Surrogate-model predictions

[ML-estimated r2SCAN+rVV10] P-6m2 WN(10-10) on Pnnm FeP2(001) (remark: this method failed a lab check: work of separation): interface separation energy = 2.1 J m-2